Neural-network predictions for materials that may not exist (not calculations):

When PrReB4 (space group Pmn21) is calculated with ML-r2SCAN meta-GGA, the Im ε_inter at ħω = 1.5 eV is 17.8. We ran ML-r2SCAN meta-GGA on HfSi5Ge (space group P4/mmm) and found that its Im ε_inter at ħω = 1.5 eV is 35.9. We ran ML-r2SCAN meta-GGA on MgVCuAu (space group P4mm) and found that its lightness (L*) is 82.4. We ran ML-r2SCAN+rVV10 on Ba2PdS4 (space group Cm) and found that its elastic modulus (E) is 48.0 GPa.